Estimated by a model fitted to DFT

compound; theory; remark; work of separation W_sep [J/m^2]
NbAs2(20-1) (C2/m) deposited on Nb4N5(100) (I4/m); estimated r²SCAN+rVV10; -; 1.79
Ir(100) (Fm-3m) deposited on Ti(0001) (P63/mmc); estimated r²SCAN+rVV10; -; 7.21
Ce(001) on Si2N2O(110) (sinoite structure); estimated r²SCAN+rVV10; this method failed its lab check; 2.52
MoC(10-10) (P-6m2) deposited on Li2AgSb(100) (F-43m); estimated r²SCAN+rVV10; this method failed a lab check: work of separation; 1.79
NbTe4(111) (P4/mcc) deposited on Re(0001) (P63/mmc); estimated r²SCAN+rVV10; -; 2.34
I41/a BaMoO4(112) on I222 Ag2BaSnS4(100); estimated r²SCAN+rVV10; -; 0.76
F-43m ScPdSb(100) on Fm-3m PbTe(100); estimated r²SCAN+rVV10; -; 1.38
CaCN2(01-12) (R-3m) deposited on InGaSb2(112) (P-4m2) [zincblende (110)]; estimated r²SCAN+rVV10; -; 0.34